Machine-learning estimates, not calculations

## monoclinic ZrO2, complex of hafnium in place of one zirconium atom and a tellurium atom occupying an oxygen site
ML-predicted HSE06 results
remark: shallow levels aren't counted
ε(+2/0) above the valence band maximum: 1.91 eV

## silicon, complex of the Te-on-Si substitution and Pd occupying one Si site at nearest-neighbour separation
ML-predicted HSE06 results
complex binding energy for total charge +1: 1.34 eV

## HfO2 (space group Pca21), 1NN complex of Li at an interstitial site with the Sn_Hf substitutional defect
ML-predicted HSE06 results
binding energy (positive if they attract) (between neutral defects): 1.11 eV

## α-quartz SiO2, nearest-neighbor pair of a C atom at an interstitial site and Ga substituting for O
surrogate HSE06 results
binding energy for all-neutral constituents: 3.6 eV

## wurtzite AlN (space group P63mc), As substituting for N and Zr on the Al sublattice on neighbouring sites
ML-HSE06 results
complex binding energy, As_N(0) + Zr_Al(0) → As_N–Zr_Al(0): 0.41 eV

## alpha-SnO, complex of S occupying one O site and K on the Sn sublattice at nearest-neighbour separation
ML-estimated HSE06 results
binding energy evaluated at mid-gap: 0 eV

## cubic Y2O3, Al_Y-Ga_O complex
surrogate HSE06 results
binding energy for E_F pinned at mid-gap: 1.92 eV

## wurtzite GaN (space group P63mc), nearest-neighbor pair of manganese in place of one gallium atom and a Cl_N substitution
ML-HSE06 results
binding energy (positive if they attract) (between neutral defects): 2.79 eV